These calculated values have been blurred a little, so none is exact

Within approximate r2SCAN meta-GGA, vanadium migration by the interstitial mechanism in HfO2 (Pca21) (polar orthorhombic, charge +5) is found to have a migration energy along [0 0 1] of 2 eV.
Within approximate HSE06 hybrid DFT, diffusion of titanium-site strontium via titanium vacancies in rutile titanium dioxide (6- charge state) (remark: The guest and the vacancy have formal charges of one sign, so they may repel, and be kept together only by the definition) is found to have a migration barrier for 3D percolation of 1.68 eV.
Hydrogen hopping between interstitial positions in zinc-blende gallium arsenide (1+ charge state) was studied in approximate HSE06 hybrid DFT, where its migration barrier for 3D percolation equals 0.59 eV.
Cr migration by the interstitial mechanism in SiC (F-43m) (3C, charge +1, unpaired electrons: 5) was studied in approximate r2SCAN meta-GGA, where its migration barrier for 3D percolation equals 3.11 eV.
Si migration by the interstitial mechanism in In2O3 (Ia-3) (bixbyite, charge +4) was studied in approximate HSE06 hybrid DFT, where its migration barrier for 3D percolation equals 2.25 eV.
Within approximate r2SCAN meta-GGA, diffusion of boron-site silicon via boron vacancies in zinc-blende boron nitride (2- charge state) is found to have a migration barrier for 3D percolation of 3.61 eV.
Within approximate r2SCAN meta-GGA, germanium hopping between interstitial positions in cuprite cuprous oxide (neutral charge state) (remark: The lowest form's or the saddle's largest moves, in the smaller cell and then in HSE06, add up to over 0.8 Å, so HSE06's value is less sure) is found to have a migration barrier for 3D percolation of 1.07 eV.
Silicon hopping between interstitial positions in bulk 2H-tungsten diselenide (neutral charge state) was studied in approximate r2SCAN meta-GGA, where its migration barrier within the (0 0 1) plane equals 1.28 eV.
Within approximate r2SCAN meta-GGA, nickel hopping between interstitial positions in β-gallium oxide (2+ charge state, unpaired electrons: 2) is found to have a migration energy along [0 1 0] of 0.13 eV.
Within approximate HSE06 hybrid DFT, beryllium hopping between interstitial positions in rock-salt magnesium oxide (2+ charge state) is found to have a migration barrier for 3D percolation of 2.4 eV.
Within approximate HSE06 hybrid DFT, platinum hopping between interstitial positions in hexagonal lanthanum oxide (neutral charge state) is found to have a migration barrier within the (0 0 1) plane of 1.29 eV.
Zr migration by the vacancy mechanism in Al2O3 (C2/m) (θ-phase, on Al's site, paired with a vacancy of Al, charge -2) was studied in approximate r2SCAN meta-GGA, where its migration energy along [0 1 0] equals 1.92 eV.